Output of a DFT surrogate:

ML-r2SCAN+rVV10 run on a-InTeSe (atomic ratio In:Te:Se = 10:60:30) (remark: a learned potential made the glass) finished: density (d) = 5.52 g/cc